Machine-learning estimates, not calculations

{"formula": "cubic Li2Te(110)/chalcopyrite CuInTe2(110) interface", "xc": "surrogate r²SCAN+rVV10", "work of interfacial separation [J/m^2]": 0.79}
{"formula": "Fm-3m Co2MnSi(110) on Fm-3m Xe(100)", "xc": "surrogate r²SCAN+rVV10", "remark": "this method failed a lab check: work of separation", "work of interfacial separation [J/m^2]": 0.3}
{"formula": "tetragonal Ni2B(101)/tetragonal Sn(110) interface", "xc": "surrogate r²SCAN+rVV10", "work of interfacial separation [J/m^2]": 2.85}
{"formula": "bcc Mo(100)/cubic Ba2MgWO6(110) interface", "xc": "surrogate r²SCAN+rVV10", "remark": "this method failed a lab check: work of separation", "work of interfacial separation [J/m^2]": 1.79}
{"formula": "Pnma HfSi(001) on C2 Ni5Ge3(100)", "xc": "surrogate r²SCAN+rVV10", "work of interfacial separation [J/m^2]": 3.74}
{"formula": "Fm-3m Ir2P(100) on P42/mnm TiO2(110)", "xc": "surrogate r²SCAN+rVV10", "remark": "this method failed a lab check: work of separation", "work of interfacial separation [J/m^2]": 1.36}
{"formula": "rutile RuO2(100)/cubic CdF2(110) interface", "xc": "surrogate r²SCAN+rVV10", "remark": "this method failed a lab check: work of separation", "work of interfacial separation [J/m^2]": 1.09}
{"formula": "R-3 MgTiO3(01-12) on Pnnm PtO2(010)", "xc": "surrogate r²SCAN+rVV10", "work of interfacial separation [J/m^2]": 1.09}
{"formula": "orthorhombic IrGe(011)/hexagonal LiPd(0001) interface", "xc": "surrogate r²SCAN+rVV10", "work of interfacial separation [J/m^2]": 2.55}
{"formula": "I4/m Nb5Se4(110) on Fm-3m ScN(100)", "xc": "surrogate r²SCAN+rVV10", "remark": "this method failed a lab check: work of separation", "work of interfacial separation [J/m^2]": 0.99}
{"formula": "Sr(001) on B-ended MoB2(0001) (rhombohedral MoB2 structure)", "xc": "surrogate r²SCAN+rVV10", "remark": "this method has passed no lab check, and failed one on pairs that react", "work of separation (WoS) [J/m^2]": 2.63}
{"formula": "P-43m Cu3TaSe4(110) on Fm-3m KBr(100)", "xc": "surrogate r²SCAN+rVV10", "work of interfacial separation [J/m^2]": 0.38}
{"formula": "tetragonal Nb5Se4(100)/cubic NaCl(110) interface", "xc": "surrogate r²SCAN+rVV10", "remark": "this method failed a lab check: work of separation", "work of interfacial separation [J/m^2]": 0.24}
{"formula": "cubic Ta3Al2C(100)/tetragonal Sr4P2O(001) interface", "xc": "surrogate r²SCAN+rVV10", "remark": "this method failed a lab check: work of separation", "work of interfacial separation [J/m^2]": 2.03}
{"formula": "C15 MgCu2(111)/cubic InP(111)B interface", "xc": "surrogate r²SCAN+rVV10", "remark": "this method failed a lab check: work of separation", "work of interfacial separation [J/m^2]": 2.15}
{"formula": "CrB-type NiB(110)/hexagonal Ho(10-10) interface", "xc": "surrogate r²SCAN+rVV10", "work of interfacial separation [J/m^2]": 4.04}
{"formula": "P63/mmc Ti2GaC(0001) on F-43m GaN(111)A", "xc": "surrogate r²SCAN+rVV10", "remark": "this method failed a lab check: work of separation", "work of interfacial separation [J/m^2]": 5.04}
{"formula": "I41/amd Sn(100) on Im-3m Fe(100)", "xc": "surrogate r²SCAN+rVV10", "work of interfacial separation [J/m^2]": 3.21}
{"formula": "α-Ti2Se(010)/tetragonal Ti2N(110) interface", "xc": "surrogate r²SCAN+rVV10", "work of interfacial separation [J/m^2]": 3.45}
{"formula": "Fm-3m Ni(111) on Fm-3m Pd(110)", "xc": "surrogate r²SCAN+rVV10", "work of interfacial separation [J/m^2]": 3.48}
{"formula": "rhombohedral AgInO2(01-12)/tetragonal InGaSb2(100) [zincblende (110)] interface", "xc": "surrogate r²SCAN+rVV10", "work of interfacial separation [J/m^2]": 0.64}
{"formula": "tetragonal Hf2Ge(112)/orthorhombic Pd3B(010) interface", "xc": "surrogate r²SCAN+rVV10", "work of interfacial separation [J/m^2]": 4.35}
{"formula": "hexagonal Ta3AlC2(0001)/monoclinic AlNbO4(001) interface", "xc": "surrogate r²SCAN+rVV10", "remark": "this method failed a lab check: work of separation", "work of interfacial separation [J/m^2]": 2.05}
{"formula": "cubic CaSe(100)/orthorhombic Ba3P4(110) interface", "xc": "surrogate r²SCAN+rVV10", "work of interfacial separation [J/m^2]": 0.52}
{"formula": "rock-salt LaBi(100)/hexagonal Hf(10-10) interface", "xc": "surrogate r²SCAN+rVV10", "work of interfacial separation [J/m^2]": 2.02}
{"formula": "cubic GeTe(110)/rhombohedral KLaS2(10-14) interface", "xc": "surrogate r²SCAN+rVV10", "work of interfacial separation [J/m^2]": 0.45}
{"formula": "columbite MgNb2O6(100)/rhombohedral CaPdF6(01-12) interface", "xc": "surrogate r²SCAN+rVV10", "work of interfacial separation [J/m^2]": 0.81}
{"formula": "orthorhombic Sr2PdO3(001)/trigonal La2O3(01-11) interface", "xc": "surrogate r²SCAN+rVV10", "work of interfacial separation [J/m^2]": 0.99}
{"formula": "B20 PdGa(110)/cubic SiC2N4(110) interface", "xc": "surrogate r²SCAN+rVV10", "remark": "this method failed a lab check: work of separation", "work of interfacial separation [J/m^2]": 0.45}
{"formula": "Fm-3m Co2MnSn(110) on Immm RbO(011)", "xc": "surrogate r²SCAN+rVV10", "remark": "this method failed a lab check: work of separation", "work of interfacial separation [J/m^2]": 0.48}
{"formula": "C15 ZrW2(110)/rhombohedral Ga2O3(01-12) interface", "xc": "surrogate r²SCAN+rVV10", "remark": "this method failed a lab check: work of separation", "work of interfacial separation [J/m^2]": 2.96}
{"formula": "trigonal Nd2O2S(0001)/cubic ZnS(110) interface", "xc": "surrogate r²SCAN+rVV10", "work of interfacial separation [J/m^2]": 0.65}